crystal & theory & specific interface energy γi [J/m²] \\
\hline
Ti₂Ga₃/Si(110) metal-semiconductor junction & ML-r²SCAN & 0.67 \\
Sc₅Si₃/Si(100) metal-semiconductor junction, with F segregation & ML-r²SCAN & -0.36 \\
IrGa on Cd2SeTe(001) & ML-r²SCAN & 0.72 \\
ErAu/ZnTe(001) metal-semiconductor junction & ML-r²SCAN & -0.24 \\
HfC/InGaP₂(110) metal-semiconductor junction & ML-r²SCAN & 0.61 \\
Nb₃Pt/Cd₂SeTe(110) metal-semiconductor junction & ML-r²SCAN & 0.96 \\
Ti₂Ga/CdSe(0001) metal-semiconductor junction & ML-r²SCAN & -0.10 \\
Yb/Ga₂AsSb(110) metal-semiconductor junction & ML-r²SCAN & -2.47 \\
Nb₂Se₃/Ge(110) metal-semiconductor junction & ML-r²SCAN & 0.88 \\
ErSi/SiGe(100) metal-semiconductor junction & ML-r²SCAN & 0.86 \\
PtSn2 on F-terminated diamond(001) & ML-r²SCAN & -3.35 \\
TaIr/6H-SiC(0001̄) metal-semiconductor junction & ML-r²SCAN & 1.40 \\
ScPd/InGaP₂(110) metal-semiconductor junction & ML-r²SCAN & -0.28 \\
Nb3In on H-terminated diamond(001) & ML-r²SCAN & 1.66 \\
LaSe/diamond(100) metal-semiconductor junction & ML-r²SCAN & 4.22 \\
PdSn₃/InGaAs₂(110) metal-semiconductor junction & ML-r²SCAN & 0.56 \\